Machine-learning estimates, not calculations

tetragonal STO (space group I4/mcm, #140), Lu_Ti-F_i pair by surrogate HSE06 -> pair binding energy for Lu_Ti (q = -1) + F_i (q = 0) -> (Lu_Ti-F_i) (q = -1) (> 0 is attractive) 0.24 eV